Neural-network predictions for real and hypothetical materials

Ga1 Sb1 Te1 (P213), Ga and Sb on each other's sites, charge: 0 by ML-r2SCAN meta-GGA → swap energy ΔE_swap for two nearby atoms 1.25 eV